According to ML-r2SCAN with HSE06's shift, Hf₀.₆₃Zr₀.₂₄Y₀.₀₆Si₀.₀₇Ox glass (remark: a learned potential made the glass; this method failed a lab check) has a predicted Tauc gap of 5.4 eV. According to ML-r2SCAN with HSE06's shift, As–P–Te glass (29 at.% As, 44 at.% P and 27 at.% Te) (remark: a learned potential made the glass; this method failed a lab check) has a predicted Tauc gap of 0.6 eV. According to ML-r2SCAN with HSE06's shift, Si₀.₇₂Hf₀.₁₉La₀.₀₉Ox glass (remark: a learned potential made the glass; this method failed a lab check) has a predicted Tauc gap of 6.4 eV. According to ML-r2SCAN with HSE06's shift, Si-Na-Al-O-N glass (cation ratio Si:Na:Al = 83:10:7, N/(N+O) = 0.45) (remark: a learned potential made the glass; this method failed a lab check) has a predicted Tauc gap of 5.2 eV. At the ML-r2SCAN with HSE06's shift level, In–Ti–Ge–As glass (12 at.% In, 12 at.% Ti, 25 at.% Ge and 51 at.% As) (remark: a learned potential made the glass; this method failed a lab check) shows a predicted Tauc gap of 1.0 eV. At the ML-r2SCAN with HSE06's shift level, Si₀.₅₁Ba₀.₂₆Al₀.₂₃Ox glass (remark: a learned potential made the glass; this method failed a lab check) shows a predicted Tauc gap of 6.2 eV. At the ML-r2SCAN with HSE06's shift level, amorphous Hf56Mg44 oxide (remark: a learned potential made the glass; this method failed a lab check) shows a predicted Tauc gap of 5.6 eV. According to ML-r2SCAN with HSE06's shift, Nb₀.₇Al₀.₁₆B₀.₁₄Ox glass (remark: a learned potential made the glass; this method failed a lab check) has a predicted Tauc gap of 4.3 eV.